Estimates for ideal, clean interfaces

1. TiSi$_{2}$(010) [Cmcm] with a Rh(110) overlayer: ML-r2SCAN+rVV10 separation work 5.24 J/m2
2. RuGa$_{2}$(111) with a Cu(111) overlayer: ML-r2SCAN+rVV10 (remark: this method failed a lab check: work of separation) separation work 2.82 J/m2
3. CuGaS$_{2}$(110) with a Na$_{3}$OCl(110) overlayer: ML-r2SCAN+rVV10 separation work 0.35 J/m2
4. BaSiN$_{2}$(010) with a Cu(110) overlayer: ML-r2SCAN+rVV10 (remark: this method failed a lab check: work of separation) separation work 0.6 J/m2
5. I41/amd Sn(110) on P63/mmc Ru(10-11): ML-r2SCAN+rVV10 separation work 3.24 J/m2
6. P63/mmc Dy(0001) on Fd-3m LiGa(110): ML-r2SCAN+rVV10 separation work 2.02 J/m2
7. CaSb$_{2}$O$_{6}$(10$\bar{1}$1) with a Cu(110) overlayer: ML-r2SCAN+rVV10 (remark: this method failed a lab check: work of separation) separation work 1.49 J/m2
8. P63/mmc Ru(10-10) on P63/mmc La(0001): ML-r2SCAN+rVV10 separation work 4 J/m2
9. CaCrO$_{4}$(101) with a TaSe$_{3}$(001) overlayer: ML-r2SCAN+rVV10 (remark: this method failed a lab check: work of separation) separation work 0.33 J/m2
10. t-HfO$_{2}$(100) with a CdP$_{2}$(100) overlayer: ML-r2SCAN+rVV10 separation work 0.97 J/m2
11. MoO$_{3}$(100) with a TlInS$_{2}$(10$\bar{1}$2) overlayer: ML-r2SCAN+rVV10 separation work 0.32 J/m2
12. Cu$_{2}$MgSiS$_{4}$(010) with a Pt(100) overlayer: ML-r2SCAN+rVV10 (remark: this method failed a lab check: work of separation) separation work 1.6 J/m2
13. cubic PbTiO$_{3}$(110) with an InGaP$_{2}$(112) [zincblende (110)] overlayer: ML-r2SCAN+rVV10 separation work 1.37 J/m2
14. P-42m AgIn5Se8(001) on Pnma SrHfO3(101): ML-r2SCAN+rVV10 separation work 0.69 J/m2
15. Ru(10$\bar{1}$1) with a PrHg(110) overlayer: ML-r2SCAN+rVV10 separation work 3.48 J/m2
16. TaRu(101) with a Rh(111) overlayer: ML-r2SCAN+rVV10 separation work 5.82 J/m2
17. NiGe(001) with a PdCu$_{3}$(110) overlayer: ML-r2SCAN+rVV10 separation work 3.15 J/m2
18. Zr(0001) with an As(0001) overlayer: ML-r2SCAN+rVV10 separation work 1.99 J/m2
19. P-3m1 Ta2C(01-11) on P6/mmm NbAu2(11-20): ML-r2SCAN+rVV10 separation work 3.77 J/m2
20. ZnWO$_{4}$(111) with a NbTe$_{4}$(100) overlayer: ML-r2SCAN+rVV10 (remark: this method failed a lab check: work of separation) separation work 0.36 J/m2
21. AuI(001) with a BaAgSb(0001) overlayer: ML-r2SCAN+rVV10 separation work 0.54 J/m2
22. BaMg$_{2}$Bi$_{2}$(0001) with a hexagonal Co(0001) overlayer: ML-r2SCAN+rVV10 (remark: this method failed a lab check: work of separation) separation work 1.67 J/m2
23. Fdd2 Y3Ge5(010) on P-3m1 TiS2(0001): ML-r2SCAN+rVV10 (remark: this method failed a lab check: work of separation) separation work 1.17 J/m2
24. Ni$_{2}$In$_{3}$(0001) with a Ta$_{5}$B$_{6}$(010) overlayer: ML-r2SCAN+rVV10 separation work 2.29 J/m2